# A fitted model's guesses for possibly hypothetical materials

ML-r²SCAN run on AlCo2Er2 in Immm, no. 71, neutral vacant Er site (Va_Er), Er-rich finished: formation energy = 2.73 eV
ML-DD-r²SCANH with spin-orbit coupling run on TlCdAsSe3 in Pmn21 finished: predicted bandgap energy = 2.04 eV
ML-r²SCAN+rVV10 with HSE06 band edges run on P3121 GeO2(10-10) on Fm-3m BaS(100) finished: valence-band offset (GeO2 minus BaS) = -2.14 eV
ML-r²SCAN run on (112)-oriented zircon-type O4SiZr surface finished: valence band maximum below the vacuum level = 7.68 eV
ML-r²SCAN+rVV10 run on melt-quenched amorphous 49.3La2O3–40.3SiO2–10.4TeO2 (mol%) (remark: a learned potential made the glass) finished: density ρ = 5.47 g cm⁻³
ML-r²SCAN run on CdY2O4 in Pnma, Y and Cd on each other's sites, charge: 0 finished: antisite pair formation energy (nearby sites) = 1.20 eV
ML-r²SCAN run on Y3Bi on amorphous ZrO2 with 7 O/nm² between them (remark: a learned potential made the glass) finished: unrelaxed W_sep = 3.98 J/m²
ML-r²SCAN run on melt-quenched amorphous 39.8Ga2O3–43.8GeO2–16.4Al2O3 (mol%) (remark: a learned potential made the glass) finished: static relative permittivity = 9.9